Estimated by a model fitted to DFT

| Compound | Functional | Remark | Work of separation [J/m²] |
|---|---|---|---|
| CoGe(110) (C2/m) on a NbSe$_{2}$(0001) (P6$_{3}$/mmc) substrate | ML-estimated r2SCAN+rVV10 | - | 1.31 |
| MnAs(10$\bar{1}$0) (P6$_{3}$/mmc) on an IrO$_{2}$(101) (P4$_{2}$/mnm) substrate | ML-estimated r2SCAN+rVV10 | - | 2.01 |
| Mo$_{3}$B$_{2}$(100) (P4/mbm) on a Sr$_{2}$In$_{2}$O$_{5}$(100) (Ima2) substrate | ML-estimated r2SCAN+rVV10 | this method failed a lab check: work of separation | 4.23 |
| HoMg(100) (Pm$\bar{3}$m) on a Sn(100) (I4$_{1}$/amd) substrate | ML-estimated r2SCAN+rVV10 | - | 2.39 |